Ir2ZrB [Imm2, #44] / ML-r2SCAN / ε2 at 1 eV excluding the intraband (Drude) term: 19.4